Surrogate-model predictions

Compound; Symmetry; Case; Theory; Result
4H-SiC; -; Au on Si's site next to O on C's site; ML-estimated HSE06; reaction energy gain for Au_Si(-1) + O_C(+2) → Au_Si–O_C(+1) 2.44 eV
2H-MoS2; P63/mmc; I on S's site next to W on Mo's site; estimated HSE06; charge-neutral pair binding energy -0.04 eV
α-Al2O3; -; Si_O-Sn_Al complex; estimated HSE06; fixed-charge binding energy (q = -1) 2.75 eV
α-quartz GeO2; P3121; one N atom in an interstitial position and the Ta_Ge substitutional defect on neighbouring sites; surrogate HSE06; Fermi-level-dependent binding energy at the conduction band's bottom 2.22 eV
cubic BN; -; O_N-Fe_i complex; estimated HSE06; energy lowering upon pairing, O_N(+1) + Fe_i(+1) → O_N–Fe_i(+2) -1.1 eV
ceria (CeO2); Fm-3m; nearest-neighbor pair of interstitial Cu and Na in place of one Ce atom; ML-predicted HSE06; energy gain upon Na_Ce(-1) + Cu_i(+2) → Na_Ce–Cu_i(+1) 1.26 eV
wurtzite AlN; -; one Hf atom in place of a host Al atom next to the La_Al substitutional defect; estimated HSE06; binding energy of the 0 complex 0.38 eV
zinc-blende ZnS; -; Br on S's site next to Cu on Zn's site; estimated HSE06; binding energy of the neutral pair 3.36 eV
diamond; -; Si on the C site paired with a Sr_C substitution; estimated HSE06; binding energy for all-neutral constituents 1.9 eV
crystalline InGaZnO4, with Ga and Zn ordered in rows; -; Ge occupying one Zn site next to one Sn atom in place of a host In atom; ML-HSE06; E_B (neutral) -0.66 eV
α-quartz SiO2; -; nearest-neighbor pair of an extra, interstitial nitrogen atom and a beryllium atom occupying a silicon site; ML-predicted HSE06; neutral binding energy 4.5 eV
sinoite (Si2N2O); -; complex of the Cd-on-Si substitution and P on the Si sublattice at nearest-neighbour separation; estimated HSE06; binding energy (positive if they attract) (Cd_Si(0) + P_Si(+1) → Cd_Si–P_Si(+1)) 0.64 eV
cubic CdTe; -; Mg on Cd's site next to P on Te's site; surrogate HSE06; binding energy for Mg_Cd(0) + P_Te(-1) → Mg_Cd–P_Te(-1) 0.2 eV
bixbyite In2O3; -; Fe atom occupying an In site paired with Mg replacing an In atom; ML-predicted HSE06; energy gain upon Fe_In(0) + Mg_In(0) → Fe_In–Mg_In(0) 0.44 eV
diamond cubic Si; -; nearest-neighbor pair of a potassium interstitial and indium substituting for silicon; surrogate HSE06; fixed-charge binding energy for In_Si(-1) + K_i(+1) → In_Si–K_i(0) 0.61 eV
wurtzite ZnO; -; Nb replacing a Zn atom next to the O vacancy; estimated HSE06; charge-neutral pair binding energy 0.16 eV
rutile SnO2; -; first-neighbour pair formed by an interstitial Ni atom and Ag substituting for Sn; ML-predicted HSE06; binding energy for E_F pinned at the conduction band's bottom 2.41 eV
monoclinic HfO2; -; N in place of one O atom next to Re in place of one Hf atom; estimated HSE06; complex binding energy for total charge +6 -1.55 eV
wurtzite GaN; P63mc; interstitial Li next to interstitial Li; surrogate HSE06; Fermi-level-dependent binding energy at the conduction band's bottom -0.29 eV
zircon-type HfSiO4; -; complex of Zr substituting for Si and a N atom at an interstitial site; surrogate HSE06; reaction energy gain for Zr_Si(0) + N_i(0) → Zr_Si–N_i(0) 0.48 eV
monoclinic ZrO2; P21/c; Sr_Zr substitution paired with interstitial Mn; ML-predicted HSE06; binding energy (positive if they attract) (Sr_Zr(-2) + Mn_i(0) → Sr_Zr–Mn_i(-2)) 0.3 eV
bromellite (BeO); -; La at a site normally held by Be with substitutional N on the O site as its nearest neighbour; surrogate HSE06; complex binding energy with E_F at mid-gap 1.16 eV
β-Si3N4; P63/m; substitutional P on the Si site with one Na atom in an interstitial position as its nearest neighbour; surrogate HSE06; charge-neutral pair binding energy 3.48 eV
β-Ga2O3; -; Cd at a Ga site next to In substituting for Ga; estimated HSE06; binding energy for Cd_Ga(0) + In_Ga(0) → Cd_Ga–In_Ga(0) 0.01 eV